Surrogate-model predictions

1. 4H-SiC [P63mc], Co atom occupying a Si site beside C substituting for Si: ML-predicted HSE06 (remark: shallow levels aren't counted) transition level below conduction band (+1/0) 2.55 eV
2. anatase TiO2, substitutional La on the Ti site immediately neighbouring an interstitial Co atom: ML-HSE06 (remark: shallow levels aren't counted) distance of the +2/+1 level below the conduction band 2.11 eV
3. o-HfO2 [Pca21], substitutional Ta on the Hf sublattice beside an Ag atom occupying a Hf site: surrogate HSE06 (remark: shallow levels aren't counted) -3/-4 thermodynamic level below the CBM 0.47 eV
4. Si (silicon), complex formed by the vanadium interstitial and the N interstitial: ML-hybrid DFT (HSE06) (remark: shallow levels aren't counted) charge-state transition level (+/0) under the CBM 0.44 eV
5. fluorite CaF2, complex of a vacant Ca site and the N-on-F substitution at nearest-neighbour separation: estimated HSE06 (remark: shallow levels aren't counted) ε(-2/-3) measured down from the conduction band edge 4.36 eV
6. β-Si3N4, silicon substituting for nitrogen paired with zinc substituting for silicon: ML-HSE06 (remark: shallow levels aren't counted) transition level below conduction band (+1/0) 3.3 eV
7. corundum (Al2O3), P on O's site next to Re on Al's site: estimated HSE06 (remark: shallow levels aren't counted) ε(+6/+5) measured down from the conduction band edge 7.73 eV
8. hexagonal GaN, complex of Fe replacing a Ga atom and a Ni_i interstitial: ML-estimated HSE06 (remark: shallow levels aren't counted) E_C − ε(0/-1) 0.57 eV